Surrogate-model predictions

La2O3 (0001) [P-3m1] grown on KBr (100) [Fm-3m] | estimated r2SCAN+rVV10 | W_sep 0.33 J/m2
NbB2 (11-20) [P6/mmm] grown on TaO2 (100) [P4_2/mnm] | estimated r2SCAN+rVV10 | W_sep 1.69 J/m2